Surrogate-model predictions

Calculations on the divanadium carbide (111)–gallium(010) interface with estimated r2SCAN+rVV10 (remark: this method has passed no lab check, and failed one on pairs that react) yield an ideal work of separation of 3.1 J/m^2.
Calculations on the Zr₅Al₃C(0001) (P6₃/mcm)/sodium sulfide (111) (Fm-3m) interface with estimated r2SCAN+rVV10 (remark: this method failed a lab check: work of separation) yield an ideal work of separation of 1.4 J/m^2.
Calculations on the tantalum phosphide (103) (I4₁md)/silver thioarsenate (010) (Pmn2₁) interface with estimated r2SCAN+rVV10 (remark: this method failed a lab check: work of separation) yield an ideal work of separation of 1.1 J/m^2.
With estimated r2SCAN+rVV10, we obtain for the LaGa₂(0001) (P6/mmm)/nickel(111) (Fm-3m) interface an ideal work of separation of 3.7 J/m^2.
Calculations on the NdPdBi(100) (F-43m)/hafnium oxide (10-1) (P2₁/c) interface with estimated r2SCAN+rVV10 yield an ideal work of separation of 1.2 J/m^2.
Calculations on the hafnium disilicide (111)–thallium(0001) interface with estimated r2SCAN+rVV10 (remark: this method has passed no lab check, and failed one on pairs that react) yield an ideal work of separation of 1.2 J/m^2.
Calculations on the Pd₂B(110) (Pnnm)/hafnium disulfide (0001) (P-3m1) interface with estimated r2SCAN+rVV10 (remark: this method failed a lab check: work of separation) yield an ideal work of separation of 0.9 J/m^2.
Calculations on the Ru₇B₃(0001) (P6₃mc)/ceria(111) (Fm-3m) interface with estimated r2SCAN+rVV10 (remark: this method failed a lab check: work of separation) yield an ideal work of separation of 2.2 J/m^2.